Surrogate-model predictions for possibly hypothetical materials

According to ML-r²SCAN+rVV10 with HSE06 band edges, Immm CsS (101) covered by Pnma NaMgF$_3$ (010), fit 2 has a CBO (NaMgF$_3$ relative to CsS) of 1.92 eV.
At the ML-r²SCAN+rVV10 with HSE06 band edges level, Pmc2$_1$ AlGaN$_2$ (010) [wurtzite (10-10)] covered by Fm-3m SrO (100), fit 2 shows a CBO (SrO relative to AlGaN$_2$) of -0.40 eV.